Machine-learning estimates, not calculations

orthorhombic Ru₂Si(001) covered by tetragonal NbAs(101) was studied in surrogate r2SCAN+rVV10, where its work of interfacial separation equals 3.77 J m-2. Within surrogate r2SCAN+rVV10, monoclinic InNbO₄(110) covered by tetragonal MoSi₂(101) (remark: this method failed a lab check: work of separation) is found to have a work of interfacial separation of 1.64 J m-2. tetragonal FePt(100) covered by hexagonal Mg(0001) was studied in surrogate r2SCAN+rVV10, where its work of interfacial separation equals 3.29 J m-2. Within surrogate r2SCAN+rVV10, rhombohedral Sr₃V₂O₈(0001) covered by cubic Th(110) (remark: this method failed a lab check: work of separation) is found to have a work of interfacial separation of 1.43 J m-2. Within surrogate r2SCAN+rVV10, hexagonal MoTe₂(0001) covered by tetragonal Hf₃Si₂(100) (remark: this method failed a lab check: work of separation) is found to have a work of interfacial separation of 1.13 J m-2. Within surrogate r2SCAN+rVV10, tetragonal CuInSe₂(101) covered by cubic TiRe(110) (remark: this method failed a lab check: work of separation) is found to have a work of interfacial separation of 2.81 J m-2. orthorhombic ZrSi₂(001) covered by hexagonal YB₂(10-11) was studied in surrogate r2SCAN+rVV10, where its work of interfacial separation equals 2.06 J m-2. orthorhombic MoO₃(100) covered by cubic K₂O(110) was studied in surrogate r2SCAN+rVV10, where its work of interfacial separation equals 0.82 J m-2. Within surrogate r2SCAN+rVV10, TiAl(101) on a MoN-terminated MoN(11−20) (δ-MoN structure) substrate (remark: this method has passed no lab check, and failed one on pairs that react) is found to have a work of separation (WoS) of 4.23 J m-2. 4H SiC(0001)A covered by hexagonal Zr₂N₂S(0001) was studied in surrogate r2SCAN+rVV10, where its work of interfacial separation equals 4.15 J m-2. orthorhombic GeSe(100) covered by hexagonal ZrTe(10-11) was studied in surrogate r2SCAN+rVV10 (remark: this method failed a lab check: work of separation), where its work of interfacial separation equals 1.48 J m-2. Within surrogate r2SCAN+rVV10, hexagonal GaN(11-20) covered by cubic TbHg(110) (remark: this method failed a lab check: work of separation) is found to have a work of interfacial separation of 2.11 J m-2. P63/mcm Zr5Si3(10-10) on I4/mcm W2B(211) was studied in surrogate r2SCAN+rVV10, where its work of interfacial separation equals 4.58 J m-2. Pm-3m YbHg(111) on P63/mmc WSe2(0001) was studied in surrogate r2SCAN+rVV10 (remark: this method failed a lab check: work of separation), where its work of interfacial separation equals 0.97 J m-2. Ag(001) on a B₂O₃(01−11) (trigonal boria structure) substrate was studied in surrogate r2SCAN+rVV10 (remark: this method failed a lab check: a work of adhesion's change between two substrates), where its work of separation (WoS) equals 0.36 J m-2. I4/mmm Sr2ZnN2(001) on R-3m NaInS2(10-14) was studied in surrogate r2SCAN+rVV10, where its work of interfacial separation equals 1.05 J m-2.